Estimates for ideal, clean interfaces

film of V$_{2}$GaC(10-10) [P6$_{3}$/mmc] on V$_{3}$B$_{4}$(110) [Immm] by ML-predicted r2SCAN+rVV10 -> interface separation energy 2.42 J m-2
film of Co$_{2}$FeSi(111) [Fm-3m] on TaGe$_{2}$(10-10) [P6$_{2}$22] by ML-predicted r2SCAN+rVV10 -> interface separation energy 4.42 J m-2
Immm Ti3B4(001) on I41md TaAs(001) by ML-predicted r2SCAN+rVV10 -> interface separation energy 3.68 J m-2
P-62m Pd2Ge(11-21) on P4/mbm Mo3B2(100) by ML-predicted r2SCAN+rVV10 -> interface separation energy 3.68 J m-2
film of Nb$_{3}$B$_{2}$(100) [P4/mbm] on Os(0001) [P6$_{3}$/mmc] by ML-predicted r2SCAN+rVV10 -> interface separation energy 5.62 J m-2
P63/mmc SrAgP(0001) on Pc Ag2ZnSiS4(010) by ML-predicted r2SCAN+rVV10 -> interface separation energy 0.81 J m-2
Pm-3m FeRh(100) on P63/mmc MoSe2(0001) by ML-predicted r2SCAN+rVV10 (remark: this method failed a lab check: work of separation) -> interface separation energy 1.68 J m-2
I4/mmm K2MgH4(001) on P-4m2 InGaP2(100) [zincblende (110)] by ML-predicted r2SCAN+rVV10 -> interface separation energy 0.47 J m-2
film of PtCoO$_{2}$(0001) [R-3m] on YGe$_{3}$(001) [Cmcm] by ML-predicted r2SCAN+rVV10 -> interface separation energy 4.52 J m-2
Ir(111)/HfSiO$_{4}$(100) interface by ML-predicted r2SCAN+rVV10 (remark: this method failed a lab check: a work of adhesion's change between two substrates) -> work of interfacial separation per unit area 1.37 J m-2
Bi(0001)/B-terminated VB$_{2}$(0001) interface by ML-predicted r2SCAN+rVV10 (remark: this method has passed no lab check, and failed one on pairs that react) -> work of interfacial separation per unit area 0.9 J m-2
film of Co$_{3}$O$_{4}$(100) [Fd-3m] on CaS(100) [Fm-3m] by ML-predicted r2SCAN+rVV10 -> interface separation energy 1.82 J m-2
film of Ti$_{2}$O$_{3}$(01-12) [R-3c] on SiO$_{2}$(001) [P4$_{3}$2$_{1}$2] by ML-predicted r2SCAN+rVV10 (remark: this method failed a lab check: work of separation) -> interface separation energy 2.62 J m-2
film of Nb$_{3}$B$_{4}$(001) [Immm] on In$_{6}$WO$_{12}$(12-3-1) [R-3] by ML-predicted r2SCAN+rVV10 (remark: this method failed a lab check: work of separation) -> interface separation energy 3.35 J m-2
film of TmTl(110) [Pm-3m] on Ag$_{2}$BaS$_{2}$(0001) [P-3m1] by ML-predicted r2SCAN+rVV10 (remark: this method failed a lab check: work of separation) -> interface separation energy 1.52 J m-2
R-3 ZnGeO3(0001) on P3121 AlPO4(0001) by ML-predicted r2SCAN+rVV10 -> interface separation energy 1.92 J m-2
film of TbHg(110) [Pm-3m] on InGaSb$_{2}$(100) [P-4m2] [zincblende (110)] by ML-predicted r2SCAN+rVV10 (remark: this method failed a lab check: work of separation) -> interface separation energy 1.6 J m-2
film of CoGe$_{2}$(201) [Cmce] on YGa$_{2}$(10-11) [P6/mmm] by ML-predicted r2SCAN+rVV10 -> interface separation energy 2.15 J m-2
Fd-3m ScNi2(100) on I4/mcm W5Si3(100) by ML-predicted r2SCAN+rVV10 -> interface separation energy 4.15 J m-2
film of MoSi$_{2}$(110) [I4/mmm] on SrGa$_{2}$Te$_{4}$(110) [Cccm] by ML-predicted r2SCAN+rVV10 (remark: this method failed a lab check: work of separation) -> interface separation energy 1.25 J m-2
Pnma LaYO3(110) on P63/mmc MgMoN2(10-10) by ML-predicted r2SCAN+rVV10 -> interface separation energy 1.93 J m-2
film of TeO$_{2}$(110) [P4$_{1}$2$_{1}$2] on Ho$_{2}$O$_{2}$Se(0001) [P-3m1] by ML-predicted r2SCAN+rVV10 -> interface separation energy 0.81 J m-2
film of Pt(100) [Fm-3m] on FeB(210) [Pnma] by ML-predicted r2SCAN+rVV10 -> interface separation energy 4.43 J m-2
film of Hf$_{5}$Al$_{3}$N(10-11) [P6$_{3}$/mcm] on CaCl$_{2}$(010) [Pnnm] by ML-predicted r2SCAN+rVV10 (remark: this method failed a lab check: work of separation) -> interface separation energy 0.7 J m-2